Compound & Space group & Functional & Elastic constant (C66) [GPa] \\
\hline
CaAgMg6 & Amm2 & ML-r2SCAN meta-GGA & 24.2 \\
Pd3Sb4Sr2Zn & P-4m2 & ML-r2SCAN meta-GGA & 22.9 \\
NbB2Pt2 & C2/m & ML-r2SCAN meta-GGA & 113.5 \\
AgCa6Pt & P4/mmm & ML-r2SCAN meta-GGA & 17.1 \\
Fe3Hf12Si3V2 & P-1 & ML-r2SCAN+U & 81.3 \\
Ga2HfRu3 & P4/mmm & ML-r2SCAN meta-GGA & 103.0 \\
BaSe6SnY2 & Pnn2 & ML-r2SCAN+rVV10 & 22.9 \\
BaCa7LaPd2 & Immm & ML-r2SCAN meta-GGA & 12.8 \\